Formula & Symmetry & Theory & Formation energy [eV/atom] \\
\hline
PbInTe$_{3}$ & P$\bar{1}$, No. 2 & ML-r2SCAN+rVV10 & -0.3 \\